Properties predicted by machine learning for known or invented materials (not simulated directly):

In2Ga13Bi3Te3S22 (P-1) by ML-r2SCAN -> r2SCAN E_g w/o SOC 1.74 eV
SrMn2(SeO3)4 (P4_2/mmc) by ML-r2SCAN -> r2SCAN E_g w/o SOC 2.06 eV
Fr2Li3TlO4 (P2_1/c) by ML-r2SCAN -> r2SCAN E_g w/o SOC 2.13 eV
C15H17AgV2O2Te (P-1) by ML-r2SCAN -> r2SCAN E_g w/o SOC 2.00 eV